In4La2Zn (C2/m) by ML-DFT-r2SCAN => imaginary dielectric function ε2 (interband only) at 1.5 eV 32.1
Sr3ZnZr2 (P6_3/mmc) by ML-DFT-r2SCAN => imaginary dielectric function ε2 (interband only) at 1.5 eV 20.0